ML estimates for possibly hypothetical materials.

We ran an ML model of the study of adsorption in HSE06 (starting from r2SCAN's structures) on AuCo5NiRh3Si2(010) surface (Pmn21, orthorhombic) and found that its adsorption energy of H by HSE06 is -0.42 eV.
When CaCuP2(221) surface (Cmcm, orthorhombic) is calculated with ML-RPBE, the adsorption energy of N by RPBE is 0.38 eV.
When the (110) surface of Y2AlGe6 (C2/m) is calculated with an ML model of the study of adsorption in HSE06+D4 (starting from r2SCAN's structures), the adsorption energy of H by HSE06+D4 is -0.43 eV.
When Al2EuH2(01-12) surface (P-3m1, trigonal) is calculated with ML-RPBE, the adsorption energy of H by RPBE is -0.32 eV.
When Al3Os2Sr2Zn2(010) surface (Imm2, orthorhombic) is calculated with an ML model of the study of adsorption in HSE06 (starting from r2SCAN's structures), the adsorption energy of CO by HSE06 is -1.76 eV.
We ran ML-r²SCAN on CuNSZr(10-14) surface (R-3m, rhombohedral) and found that its adsorption energy of H by r2SCAN is 0.25 eV.
We ran ML-r²SCAN on the (11-21) surface of Sc6MgTe2 (P-62m) and found that its adsorption energy of O by r2SCAN is -3.88 eV.
We ran ML-RPBE on IrO12RuSb4(21-30) surface (P-62m, hexagonal) and found that its adsorption energy of Cl by RPBE is -0.26 eV.
When the (111) surface of K2CuNbSe4 (Fddd) is calculated with ML-r²SCAN, the adsorption energy of OOH by r2SCAN is 3.92 eV.
When the (20-1) surface of Pd13Al5 (C2/m) is calculated with ML-RPBE, the adsorption energy of S by RPBE is -1.10 eV.
When AlMoSi(010) surface (Cmcm, orthorhombic) is calculated with ML-BEEF-vdW, on RPBE's structures, the adsorption energy of CO by BEEF-vdW is -1.51 eV.
When AgAs2In3Se2(001) surface (P-4m2, tetragonal) is calculated with ML-RPBE, the adsorption energy of COOH by RPBE is 1.07 eV.
When HgMgS2(0001) surface (R-3m, rhombohedral) is calculated with ML-BEEF-vdW, on RPBE's structures, the adsorption energy of H by BEEF-vdW is 0.96 eV.
When the (110) surface of Sc2HfO5 (Cmcm) is calculated with ML-r²SCAN, the adsorption energy of NH3 by r2SCAN is -1.00 eV.
We ran ML-RPBE on AlSi3(100) surface (Pm-3m, cubic) and found that its adsorption energy of OH by RPBE is -0.84 eV.
When HfLa2Pd12Y(110) surface (Fd-3m, cubic) is calculated with ML-RPBE, the adsorption energy of CO by RPBE is -1.38 eV.
We ran an ML model of the study of adsorption in HSE06+D4 (starting from r2SCAN's structures) on the (10-13) surface of Hf3Nb2Si3 (P63/mcm) and found that its adsorption energy of F by HSE06+D4 is -2.90 eV.
We ran ML-RPBE on O9P3Y(100) surface (C2/c, monoclinic) and found that its adsorption energy of O by RPBE is 2.68 eV.
When Cr5Fe3LaSn3(111) surface (Pm-3m, cubic) is calculated with an ML model of the study of adsorption in HSE06+D4 (starting from r2SCAN's structures), the adsorption energy of NH3 by HSE06+D4 is -1.23 eV.
We ran ML-RPBE on BaGaMg2Zn(110) surface (I4mm, tetragonal) and found that its adsorption energy of O by RPBE is -1.58 eV.
We ran an ML model of the study of adsorption in HSE06 (starting from r2SCAN's structures) on the (100) surface of Pt8Si2Ge (C2/m) and found that its adsorption energy of O by HSE06 is 1.22 eV.
We ran ML-r²SCAN on C3Sc2Ti2(101) surface (C2/m, monoclinic) and found that its adsorption energy of OOH by r2SCAN is 1.49 eV.
When Ba11In6O3(110) surface (I4/mcm, tetragonal) is calculated with ML-RPBE, the adsorption energy of H by RPBE is -0.51 eV.
We ran ML-r²SCAN on NaNbO3(110) surface (F-43m, cubic) and found that its adsorption energy of N by r2SCAN is 2.21 eV.